ML-r²SCAN gives GeMo2O6 (space group Pbcn) a cohesive energy (E_coh) of 5.54 eV per atom.
ML-r²SCAN+rVV10 predicts that tetragonal Y5SbTe4 (space group I4/mmm, tetragonal) has a SOC-corrected formation energy of -1.52 eV per atom.
ML-r²SCAN gives Sc2CuAuAl4 (space group Amm2) a tensile modulus of 169 GPa.
ML-r²SCAN predicts that Ir8Co (space group I4/mmm) has a centroid of the phonon DOS of 151 cm-1.
ML-r²SCAN predicts that cubic TmMn6Sn6 (space group Pm-3m, cubic) has a wavelength at the reflectance minimum of 443 nm.
ML-r²SCAN+rVV10 with HSE06 band edges predicts that a RuAl(111) contact to CuGaS2(101) (remark: this method failed a lab check) has a Schottky barrier Φp of 1.09 eV.
ML-r²SCAN with HSE06 band edges gives Fe replacing Sr in orthorhombic Sr7GeN6 (space group Pbcn, orthorhombic) (remark: further charges may be stable) a (+1/0) thermodynamic transition level below the conduction band edge of 1.00 eV.
ML-r²SCAN+U predicts that triclinic Sr7Cu16ZnO24 (space group P1, triclinic) has a universal elastic anisotropy index of 2.21.
ML-r²SCAN+rVV10 shifted to the HSE06 gap gives monoclinic C12H10VN6S6 (space group P21/c, monoclinic) a long-wavelength index of refraction of 1.98.
ML-r²SCAN gives monoclinic BeAl2Se2S2 (space group C2, monoclinic) a valence-band separation Ev1 − Ev2 of 0.125 eV.
ML-r²SCAN predicts that orthorhombic La2SGe3 (space group Pmm2, orthorhombic) has a lowest plasmon frequency of 13.8 eV.
ML-r²SCAN predicts that tetragonal Cs2Na2GeO4 (space group P4/mbm, tetragonal) (at 300 K) has a κ_lat of 1.36 W/(m·K).
ML-r²SCAN+rVV10 predicts that monoclinic PtIrBr7 (space group C2/m, monoclinic) has a SOC-corrected formation energy of -0.36 eV per atom.
ML-r²SCAN gives rhombohedral PdIn2Ge4 (space group R-3m, rhombohedral) a universal elastic anisotropy index of 0.80.
ML-r²SCAN+rVV10 and r²SCAN predicts that Bi4MgS7 (space group P21) has an electron polaron effective mass of 0.49 m0.
ML-r²SCAN gives hexagonal YFePd4 (space group P-6m2, hexagonal) a smallest intraband plasma frequency of 3.33 eV.